Predictions of a model fitted to DFT (not calculations).

Within ML-r²SCAN+rVV10, VIn2BP2O12 in I-42m, no. 121 is found to have a formation enthalpy of -2.32 eV/atom.

Within ML-r²SCAN+rVV10, ordered Bi2Te1.5S1.5 in Pmc21, no. 26 is found to have a formation enthalpy of -0.33 eV/atom.